Values estimated by a neural network for real and hypothetical materials

1. Re (space group P63/mmc), dilute Ti solute: ML-r2SCAN meta-GGA solution enthalpy referenced to the pure solute element -0.52 eV
2. Rh (space group Fm-3m), dilute Pt solute: ML-r2SCAN meta-GGA solution enthalpy referenced to the pure solute element -0.08 eV